ML estimates for real and hypothetical materials:

[ML-r²SCAN] Ta3CoNi3H10 (Cc), (010) surface: DFT-r2SCAN OH adsorption energy = -1.22 eV
[an ML model of the study of adsorption in HSE06 (starting from r²SCAN's structures)] RaSr2UCu3Ag2 (P1), (031) surface: energy of fluorine adsorption with the Heyd–Scuseria–Ernzerhof (HSE06) functional = -2.64 eV
[ML-r²SCAN] Ni8Pd16Ge23Sn (P1), (01-2) surface: r2SCAN-calculated hydrogen adsorption energy ΔE_H = -0.22 eV
[ML-BEEF-vdW, on RPBE's structures] (001)-oriented Hf2TiAs3 surface (I4/mmm, no. 139): BEEF-vdW-computed energy of adsorption for CO = -0.58 eV
[ML-RPBE] (10-2)-oriented Y6Bi17RhO36 surface (P1, no. 1): RPBE adsorption energy of N = 1.51 eV
[an ML model of the study of adsorption in HSE06 (starting from r²SCAN's structures)] (01-1)-oriented C16H12BrNO surface (P-1, no. 2): adsorption energy E_ads of H2O calculated with the HSE06 hybrid functional = -0.40 eV
[ML-r²SCAN] (010)-oriented TiRh2Sn3 surface (Pmma, no. 51): r2SCAN-calculated hydrogen adsorption energy ΔE_H = -0.48 eV
[ML-r²SCAN] (101)-oriented Y5Pt2Sb surface (I4/mcm, no. 140): r2SCAN-calculated fluorine adsorption energy ΔE_F = -3.47 eV
[an ML model of the study of adsorption in HSE06+D4 (starting from r²SCAN+rVV10's structures)] (100)-oriented Sr6Mg2Sc4Te3N surface (Amm2, no. 38): energy of adsorption of hydrogen from D4-corrected HSE06 = -1.06 eV
[an ML model of the study of adsorption in HSE06+D4 (starting from r²SCAN's structures)] (116)-oriented BaRuIrP2 surface (I-4m2, no. 119): HSE06-D4 adsorption energy of OH = -1.22 eV
[ML-r²SCAN] (321)-oriented V3Ni6Ge2 surface (Im-3m, no. 229): r2SCAN-calculated fluorine adsorption energy ΔE_F = -1.92 eV
[an ML model of the study of adsorption in HSE06+D4 (starting from r²SCAN+rVV10's structures)] (221)-oriented TaCo4Ir surface (F-43m, no. 216): energy of adsorption of oxygen from D4-corrected HSE06 = -1.42 eV
[ML-RPBE] (210)-oriented LaTa11 surface (I41/amd, no. 141): RPBE adsorption energy of H = -0.91 eV
[ML-RPBE] (10-11)-oriented Hf2NbFe4Pd5 surface (P-3m1, no. 164): RPBE adsorption energy of O = -1.62 eV
[an ML model of the study of adsorption in HSE06+D4 (starting from r²SCAN's structures)] (001)-oriented Pa2CuBi3 surface (P-4m2, no. 115): energy of adsorption of hydrogen from D4-corrected HSE06 = -0.40 eV
[ML-RPBE] (20-1)-oriented Sb2Re2Si2C surface (C2/m, no. 12): RPBE adsorption energy of H = -0.24 eV
[ML-RPBE] (111)-oriented MnNi7 surface (Fm-3m, no. 225): RPBE adsorption energy of N = -0.01 eV
[an ML model of the study of adsorption in HSE06 (starting from r²SCAN's structures)] (001)-oriented YPt11In surface (C2/m, no. 12): energy of sulfur adsorption with the Heyd–Scuseria–Ernzerhof (HSE06) functional = -1.53 eV
[an ML model of the study of adsorption in HSE06 (starting from r²SCAN's structures)] HgCr2S4 (Fd-3m), (211) surface: adsorption energy E_ads of OH calculated with the HSE06 hybrid functional = -0.31 eV
[ML-RPBE] (132)-oriented Ti2CuZn6 surface (Cmmm, no. 65): RPBE adsorption energy of C = 1.86 eV
[an ML model of the study of adsorption in HSE06 (starting from r²SCAN's structures)] (100)-oriented AgZr4S8 surface (F-43m, no. 216): energy of nitrogen adsorption with the Heyd–Scuseria–Ernzerhof (HSE06) functional = 0.88 eV
[an ML model of the study of adsorption in HSE06 (starting from r²SCAN's structures)] Tb4Te3S3 (Fddd), (110) surface: adsorption energy E_ads of OH calculated with the HSE06 hybrid functional = -0.01 eV
[ML-r²SCAN] V3Mn3Si2 (R32), (01-12) surface: DFT-r2SCAN CO adsorption energy = -2.48 eV
[ML-r²SCAN] (110)-oriented Ti4AgGa5 surface (P4/mmm, no. 123): r2SCAN-calculated fluorine adsorption energy ΔE_F = -1.89 eV
[an ML model of the study of adsorption in HSE06+D4 (starting from r²SCAN's structures)] PbZrO4 (Cmmm), (010) surface: energy of adsorption of fluorine from D4-corrected HSE06 = 1.44 eV
[ML-RPBE] Y12Al2HgPd (Cmcm), (151) surface: OH adsorption energy (RPBE) = -2.57 eV
[ML-RPBE] (100)-oriented AgLa3Te4 surface (P2/m, no. 10): RPBE adsorption energy of C = 3.92 eV
[an ML model of the study of adsorption in HSE06 (starting from r²SCAN's structures)] (31-2)-oriented ZnNi4O5 surface (C2/m, no. 12): adsorption energy E_ads of CO calculated with the HSE06 hybrid functional = -0.53 eV
[an ML model of the study of adsorption in HSE06+D4 (starting from r²SCAN's structures)] Ca2Si (Pc), (100) surface: energy of adsorption of sulfur from D4-corrected HSE06 = -2.90 eV
[ML-RPBE] (111)-oriented CaLaCoCuGe2P2 surface (Pmm2, no. 25): RPBE adsorption energy of H = -0.30 eV
[ML-r²SCAN] (001)-oriented Ti6ReO14 surface (P-421m, no. 113): r2SCAN-calculated fluorine adsorption energy ΔE_F = -0.62 eV
[an ML model of the study of adsorption in HSE06 (starting from r²SCAN's structures)] (10-13)-oriented Ni3Si2Sn surface (P-6m2, no. 187): energy of sulfur adsorption with the Heyd–Scuseria–Ernzerhof (HSE06) functional = -1.28 eV